Machine-learning estimates, not calculations

estimated r2SCAN+rVV10 run on V2AlC (0001) (P63/mmc) on Re (10-11) (P63/mmc) finished: ideal work of separation (W_sep) = 6.65 J/m²
estimated r2SCAN+rVV10 run on Fm-3m Co(100) on Pm-3m YbIn(110) finished: ideal work of separation (W_sep) = 2.58 J/m²
estimated r2SCAN+rVV10 run on Al (100) (Fm-3m) on Pd5B2 (100) (C2/c) finished: ideal work of separation (W_sep) = 3.64 J/m²
estimated r2SCAN+rVV10 run on NbN (10-12) (P-6m2) on CsAuCl3 (112) (I4/mmm) (remark: this method failed a lab check: work of separation) finished: ideal work of separation (W_sep) = 2.67 J/m²
estimated r2SCAN+rVV10 run on Pm-3m ScAl3(110) on I-42d CuAlSe2(101) (remark: this method failed a lab check: work of separation) finished: ideal work of separation (W_sep) = 1.5 J/m²
estimated r2SCAN+rVV10 run on FeSi (110) (P213) on CoF2 (101) (P42/mnm) finished: ideal work of separation (W_sep) = 0.99 J/m²
estimated r2SCAN+rVV10 run on Pa (110) (I4/mmm) on Y5Si3 (10-10) (P63/mcm) finished: ideal work of separation (W_sep) = 2.88 J/m²
estimated r2SCAN+rVV10 run on W (111) (Im-3m) on MoSi2 (001) (I4/mmm) finished: ideal work of separation (W_sep) = 4.65 J/m²
estimated r2SCAN+rVV10 run on Fd-3m C(111) on P41212 SiO2(101) finished: ideal work of separation (W_sep) = 2.39 J/m²
estimated r2SCAN+rVV10 run on Ba (110)/OsB2 (210) interface (remark: this method has passed no lab check, and failed one on pairs that react) finished: separation work = 2.12 J/m²
estimated r2SCAN+rVV10 run on I4/mmm VNi3(112) on Immm LiC(101) (remark: this method failed a lab check: work of separation) finished: ideal work of separation (W_sep) = 1.85 J/m²
estimated r2SCAN+rVV10 run on Co2Si (101) (Pnma) on HfGe2 (021) (Cmcm) finished: ideal work of separation (W_sep) = 3.35 J/m²
estimated r2SCAN+rVV10 run on Ni2Si (101) (Pnma) on Ni (111) (Fm-3m) finished: ideal work of separation (W_sep) = 4.36 J/m²
estimated r2SCAN+rVV10 run on IrGe (001) (Pnma) on NiSi (001) (Pnma) finished: ideal work of separation (W_sep) = 3 J/m²
estimated r2SCAN+rVV10 run on Fe3C (010) (Pnma) on Ni3C (01-12) (R-3c) finished: ideal work of separation (W_sep) = 5.42 J/m²
estimated r2SCAN+rVV10 run on Cmcm TiSi2(010) on Aem2 Ta3S2(010) finished: ideal work of separation (W_sep) = 1.27 J/m²
estimated r2SCAN+rVV10 run on Pm-3m NbIr3(100) on Fd-3m LuRh2(111) finished: ideal work of separation (W_sep) = 5.13 J/m²
estimated r2SCAN+rVV10 run on RuO2 (100) (P42/mnm) on AgYTe2 (100) (P-421m) (remark: this method failed a lab check: work of separation) finished: ideal work of separation (W_sep) = 1.39 J/m²
estimated r2SCAN+rVV10 run on Fdd2 PdF4(010) on P63mc BeO(0001)A finished: ideal work of separation (W_sep) = 2.89 J/m²
estimated r2SCAN+rVV10 run on I4/mcm Mo2B(001) on P63/mmc Ta2GaC(0001) finished: ideal work of separation (W_sep) = 5.45 J/m²
estimated r2SCAN+rVV10 run on Sc (0001)/MoB2 (10−14) interface (remark: this method has passed no lab check, and failed one on pairs that react) finished: separation work = 4.25 J/m²
estimated r2SCAN+rVV10 run on TaB (111) (Cmcm) on Ti3B4 (001) (Immm) finished: ideal work of separation (W_sep) = 3.68 J/m²
estimated r2SCAN+rVV10 run on MgH2 (110) (P42/mnm) on Ba2BiSbO6 (01-12) (R-3) finished: ideal work of separation (W_sep) = 0.96 J/m²
estimated r2SCAN+rVV10 run on P-3c1 Mg4Nb2O9(0001) on I-42d SiO2(101) finished: ideal work of separation (W_sep) = 1.34 J/m²